| crystal | symmetry | system | theory | remark | result |
|---|---|---|---|---|---|
| Al19 Ca3 Nb8 Zn2 | No. 156 | - | ML-DFT (PBEsol) | - | room-temperature resistivity 49 micro-ohm cm |
| In0.5625Al0.1875Ga0.25As0.75Sb0.25/Al0.5Ga0.5As0.4375Sb0.5625 on In0.875Al0.125As(001) | - | - | ML-HSE06+SOC | this method failed a lab check | barrier height for electrons going from In0.5625Al0.1875Ga0.25As0.75Sb0.25 to Al0.5Ga0.5As0.4375Sb0.5625 0.69 eV |
| Ga2 Mg3 Se6 | No. 5 | - | ML-r2SCAN meta-GGA | - | static ε_r 8.1 |
| (La2O3)0.6(SrO)0.4 glass | - | - | ML-r2SCAN+rVV10 | a learned potential made the glass | Young modulus 66 GPa |
| orthorhombic CaAg(001)/trigonal GeO2(10-10) Schottky contact | - | - | ML-r2SCAN+rVV10 with HSE06 band edges | this method failed a lab check | Schottky barrier Φ_n 0.71 eV |
| PdSbSe4 | P2/m | - | ML-r2SCAN+rVV10 | - | compression modulus 41.1 GPa |
| NiPdGe2 | Immm | (001) surface | ML-r2SCAN meta-GGA | - | work function 4.58 eV |
| In0.5625Al0.4375As/In0.5625Ga0.4375As on InP(110) | - | - | ML-HSE06+SOC | this method failed a lab check | barrier height for electrons going from In0.5625Al0.4375As to In0.5625Ga0.4375As -0.46 eV |